These calculated values have been blurred a little, so none is exact.

Entry for a MoSeS/HfS₂ heterobilayer: approximate r2SCAN+rVV10 with HSE06 band edges electron barrier from the lower sheet into the upper = 0.14 eV.
Our approximate r2SCAN+rVV10 with HSE06 band edges estimate of the electron barrier from the lower sheet into the upper for a GaTe/MoSTe heterobilayer is -0.02 eV.
Method: approximate r2SCAN+rVV10 with HSE06 band edges; property: electron barrier from the lower sheet into the upper; structure: a LaOCl/WS₂ heterobilayer; value: 1.2 eV.
For the electron barrier from the lower sheet into the upper for an InOBr/phosphorene heterobilayer, the approximate r2SCAN+rVV10 with HSE06 band edges value is -0.45 eV.
In the approximate r2SCAN+rVV10 with HSE06 band edges description of a MoSSe/MoS₂ heterobilayer, the electron barrier from the lower sheet into the upper is 0.7 eV.
With exchange and correlation described by approximate r2SCAN+rVV10 with HSE06 band edges, the electron barrier from the lower sheet into the upper for an YOBr/WS₂ heterobilayer is 1.34 eV.
The short answer is that the approximate r2SCAN+rVV10 with HSE06 band edges electron barrier from the lower sheet into the upper for ZrS2 on WSe2 is -1.52 eV.
Going by approximate r2SCAN+rVV10 with HSE06 band edges, the electron barrier from the lower sheet into the upper for InSe on HfNI should be about 0.05 eV.
In this work, the electron barrier from the lower sheet into the upper for a BN/Bi₂Te₃ heterobilayer at the approximate r2SCAN+rVV10 with HSE06 band edges level is 3.78 eV.
The electron barrier from the lower sheet into the upper for an YOBr/ZrSSe heterobilayer, according to approximate r2SCAN+rVV10 with HSE06 band edges, is about 3.0 eV.
Applied to WTeS on MoS2, approximate r2SCAN+rVV10 with HSE06 band edges gives the electron barrier from the lower sheet into the upper as -0.11 eV.
For a WTeSe/ZrSe₂ heterobilayer, the electron barrier from the lower sheet into the upper expected from approximate r2SCAN+rVV10 with HSE06 band edges is 0.90 eV.
Question: For a BiOCl/MoS₂ heterobilayer, what is the electron barrier from the lower sheet into the upper in approximate r2SCAN+rVV10 with HSE06 band edges? Answer: about -0.71 eV.
Next is LaOCl on BiOBr, where approximate r2SCAN+rVV10 with HSE06 band edges puts the electron barrier from the lower sheet into the upper at 2.50 eV.
For a MoSSe/WS₂ heterobilayer, the electron barrier from the lower sheet into the upper expected from approximate r2SCAN+rVV10 with HSE06 band edges is about 0.03 eV.
We consider a WS₂/WSe₂ heterobilayer, for which the approximate r2SCAN+rVV10 with HSE06 band edges electron barrier from the lower sheet into the upper is -0.26 eV.
The approximate r2SCAN+rVV10 with HSE06 band edges value of the electron barrier from the lower sheet into the upper for a BiTeI/BiTeCl heterobilayer is 0.11 eV.
